# Properties predicted by machine learning for materials that may not exist (not calculations)

ML-r2SCAN+rVV10 with HSE06 band edges predicts that a vacant Se site (Va_{Se}) in orthorhombic MgIn2Se4 (space group Fddd, #70) (in the growth that favours it most) (remark: further charges may be stable) has a defect formation energy at mid-gap of 1.52 eV.

ML-r2SCAN with HSE06 band edges gives substitutional Sb on the Te site (Sb_{Te}) in trigonal Bi2Te3 (space group P-3m1, #164) (in the growth that favours it most) (remark: further charges may be stable) a defect formation energy at mid-gap of 0.43 eV.

ML-r2SCAN with HSE06 band edges predicts that substitutional Co on the Sr site (Co_{Sr}) in orthorhombic Sr2In2O5 (space group Ima2, #46) (in the growth that favours it most) (remark: further charges may be stable) has a defect formation energy at mid-gap of 1.28 eV.

ML-r2SCAN with HSE06 band edges gives Li on Zn's site in Ag2ZnSiS4 (space group Pmn21) (in the growth that favours it most) (remark: further charges may be stable) a defect formation energy at mid-gap of -0.39 eV.